{"formula": "Mn3LiSe2", "sg": "No. 214", "xc": "ML-r²SCAN", "static dielectric constant": 16}